Q: What does ML-PBEsol give for cubic Nb$_{3}$B (Pm-3n)?
A: The formation energy per atom is -0.2 eV atom⁻¹.

Q: What does ML-r2SCAN give for tetragonal Zn$_{3}$AgCu$_{2}$ (P4/mmm)?
A: The formation energy per atom is -0.1 eV atom⁻¹.